Machine-learning estimates, not calculations

[surrogate HSE06] orthorhombic HfO2 [Pca21], Nb–F defect pair (Nb(Hf)–F(i)): complex binding energy (energy cost of separating the pair) for Nb(Hf)^{×} + F(i)′ -> (Nb(Hf)-F(i))′ = 0.17 eV